# A fitted model's guesses (not calculations)

Calculations on V5MnRu2 (space group I4/mmm) with ML-r2SCAN meta-GGA yield an intraband plasma frequency of 4.57 eV.
With ML-HSE06 with spin–orbit coupling, we obtain for In0.25Al0.6875Ga0.0625P/Cd0.25Mg0.75S0.9375Te0.0625 on Si(001) (remark: this method failed a lab check) a hole barrier from In0.25Al0.6875Ga0.0625P into Cd0.25Mg0.75S0.9375Te0.0625 of 0.79 eV.
With ML-r2SCAN+rVV10, we obtain for Cu2Ba3Cs2Sb2S10 (space group C2/m, #12) (remark: without LO-TO splitting) a highest optical phonon frequency at Γ of 414 cm⁻¹.
With ML-HSE06 hybrid DFT, we obtain for a Si monovacancy (V_Si) in ZnMgSi2P4 (space group I-4, #82) (remark: further charges may be stable) a (0/1−) level relative to the valence band maximum of 1.90 eV.
With ML-r2SCAN meta-GGA, we obtain for a neutral vanadium monovacancy (v_V) in AlV3Zr2 (space group R-3m, #166) (at the V-rich extreme) an E_form of 2.06 eV.
With ML-r2SCAN meta-GGA, we obtain for a neutral Li vacancy in LiPmLaZn (space group P4mm) (Li-rich) an E_form of 0.64 eV.
Calculations on NaCsSeF6 (space group P312, #149) with ML-HSE06 hybrid DFT yield a predicted energy band gap of 5.80 eV.
With ML-r2SCAN+rVV10 with HSE06 band edges, we obtain for Rh(001) on ZnTiO3(10−14) (ilmenite structure) an n-type Schottky barrier of 1.76 eV.
With ML-r2SCAN+rVV10, we obtain for CoAsS(010) grown on Bi2MoO6(110) (remark: this method failed a lab check) an ideal work of separation of 0.55 J m⁻².
Calculations on Gd2Os3Si5 (space group Ibam) with ML-r2SCAN meta-GGA yield a bulk elastic modulus of 178 GPa.
Calculations on monolayer HfSe2 contacted by Ni(100) with ML-r2SCAN+rVV10 with HSE06 band edges (remark: this method failed a lab check) yield an n-type Schottky barrier of 0.25 eV.
Calculations on Ga3Sc3Sb2As4 (space group R-3m, #166) with ML-HSE06 hybrid DFT yield a predicted energy band gap of 0.00 eV.
With an ML model of the study of a defect (r2SCAN+rVV10, against HSE06's band edges), we obtain for O incorporated on the S sublattice (O_S) in Ga2Ag2Se3S (space group C2, #5) (remark: further charges may be stable) a defect formation energy at mid-gap under the most favorable growth conditions of 0.81 eV.
Calculations on Pm-3m ThTe(100) on P21/c Ac2O3(10-1) with ML-r2SCAN+rVV10 with HSE06 band edges (remark: this method failed a lab check) yield an n-type Schottky barrier of 0.69 eV.
With ML-r2SCAN+rVV10, we obtain for AgLi4I5 (space group P-1, #2) a rigidity modulus of 10.1 GPa.
Calculations on Ti migration by the interstitial mechanism in Li4Ti3S8 (space group R-3m) (charge: 1, path: the easiest) with ML-HSE06 on a learned potential's paths yield a migration barrier of 1.10 eV.
Calculations on N on S's site in As2SeS2 (space group P21/c) (in the growth that favours it most) with ML-r2SCAN+rVV10 with HSE06 band edges (remark: further charges may be stable) yield an E_form (E_F at midgap) of 2.75 eV.
Calculations on the Al0.625Ga0.375P/In0.1875Ga0.8125As interface (substrate: GaP(110)) with ML-HSE06 with spin–orbit coupling (remark: this method failed a lab check) yield a hole barrier from Al0.625Ga0.375P into In0.1875Ga0.8125As of -1.23 eV.
With ML-r2SCAN meta-GGA, we obtain for a Ta3Al/a-HfSiO4 gate stack (remark: a learned potential made the glass; this method failed a lab check) an effective work function of 4.06 eV.
With an ML model of the study of adsorption in HSE06+D4 (starting from r2SCAN's structures), we obtain for the (20-1) Ta3K6Sb2AsO18 surface (space group C2/m, #12) a HSE06-D4 adsorption energy of CO of -0.83 eV.
Calculations on Au2Pd3Sn3Mg2 (space group P3, #143) with ML-r2SCAN meta-GGA yield a formation energy per atom of -0.48 eV per atom.
With ML-r2SCAN+rVV10, we obtain for NbNp2Br6 (space group P21/c, #14) a formation energy per atom of -1.54 eV per atom.
Calculations on strontium molybdate (space group I41/a, #88) with ML-r2SCAN meta-GGA yield a static relative permittivity of 9.4.
Calculations on LaMgAsSe (space group R3m, #160) with ML-r2SCAN+rVV10 yield an electron effective mass of 0.44 mₑ.